Machine-learned estimates follow: all values approximate what the named method would give, and none is a calculation or measurement. Some random noise has been added.

At the ML-estimated r2SCAN level, the relaxed adhesion energy (work per area to split the interface, minimized over which surface keeps the impurity) for δ-MoN-type MoN(0001) covered first with an amount of Zr equivalent to 0.54 ML and then with In(101) (remark: not checked against measurements) is about 2.1 J/m2.
The table lists the ML-estimated r2SCAN relaxed separation energy per unit area for Ta2C(01-11) (anti-CdI2 structure) coated with Sr(111), with C at a coverage of 0.78 ML at the boundary (remark: not checked against measurements) as about 2.6 J/m2.
ML-estimated r2SCAN predicts the relaxed separation work for Ir(111)/TaN(001) (rock salt structure) with 5.2 Zr atoms per square nanometre between film and substrate (remark: not checked against measurements) to be 1.9 J/m2.
Note that the ML-estimated r2SCAN work of separation for Ta(110) in contact with YAlO3(100) (orthorhombic perovskite structure) across an interface containing 3.9 atoms/nm² of N (remark: not checked against measurements) is 1.5 J/m2.
In the case of the Au(111)/AlF3(11-20) (rhombohedral trifluoride structure) interface with 12.3 B atoms per square nanometre (remark: not checked against measurements), the relaxed interfacial work of separation from ML-estimated r2SCAN is 0.1 J/m2.
The ML-estimated r2SCAN functional places the work of adhesion (energy per area to part the interface into relaxed surfaces, leaving the impurity where the energy is lower) for a layer of Ir(111) on a substrate of CuAl2-type Ni2B(101) with 1/3 ML of Al sandwiched between them (remark: not checked against measurements) at 3.4 J/m².
The predicted relaxed interfacial work of separation for Ta(110) deposited over 2.8e14 atoms/cm² of C on ZrO2-ended cubic perovskite-type BaZrO3(001) (remark: this method failed a lab check: a work of adhesion's change between two substrates), using ML-estimated r2SCAN+rVV10, is about 1.78 J/m².
System: Mg(0001) deposited over 5.9e14 atoms/cm² of F on bixbyite-type Sc2O3(110) (remark: this method failed a lab check: a work of adhesion's change between two substrates); functional: ML-estimated r2SCAN+rVV10; film-substrate work of separation (including relaxation, with the impurity remaining on the surface where it is more stable): 0.9 J/m2.
ML-estimated r2SCAN+rVV10 predicts the relaxed adhesion energy (work per area to split the interface, minimized over which surface keeps the impurity) for a film of Au(001) on OsO2(110) (rutile structure) with a sheet density of 3.7e14 S atoms per cm² at the interface (remark: this method has passed no lab check, and failed one on pairs that react) to be about 1.0 J/m².
For the interfacial work of separation of the Ag(111)-on-delafossite-type PtCoO2(01-12) interface carrying 10.4 atoms of Cr per square nanometre (remark: this method has passed no lab check, and failed one on pairs that react), ML-estimated r2SCAN+rVV10 yields 2.31 J/m2.
The table lists the ML-estimated r2SCAN+rVV10 relaxed work of adhesion for the Re(0001)/tugarinovite-type MoO2(-101) interface with N at an areal density of 3.7 nm^-2 (remark: this method has passed no lab check, and failed one on pairs that react) as 2.11 J/m².
In this work, the relaxed interfacial work of separation for the Ni(001)-on-SrO-ended SrTiO3(001) (cubic perovskite structure) interface carrying B impurities at 5.3e14 cm⁻² (remark: this method failed a lab check: a work of adhesion's change between two substrates) at the ML-estimated r2SCAN+rVV10 level is 2.2 J/m².
Entry for Al3Sc(111) on rutile-type IrO2(110) with 6.7 atoms of F per square nanometre between them (remark: this method has passed no lab check, and failed one on pairs that react): ML-estimated r2SCAN+rVV10 relaxed separation work (lower of the values for leaving the impurity on the film or on the substrate) = 3.4 J/m2.
Using ML-estimated r2SCAN, we find that the interfacial work of separation (both surfaces relaxed, impurity retained by the one that binds it more strongly) for Au(111) on TiN(001) (rock salt structure) with C at a coverage of 1 ML trapped beneath the film (remark: not checked against measurements) is 0.1 J/m².
In ML-estimated r2SCAN+rVV10, the relaxed adhesion energy (work per area to split the interface, minimized over which surface keeps the impurity) associated with the interface between Ir(111) and scheelite-type CaWO4(001) containing B at an areal density of 11.0 nm^-2 (remark: this method failed a lab check: a work of adhesion's change between two substrates) is 1.35 J/m2.
If ML-estimated r2SCAN is used for Nb(110) on Ti-ended Mn5Si3-type Ti5Si3(0001) with 2.8e14 atoms/cm² of S between them (remark: not checked against measurements), the resulting work of adhesion (energy per area to part the interface into relaxed surfaces, leaving the impurity where the energy is lower) is about 2.4 J/m2.
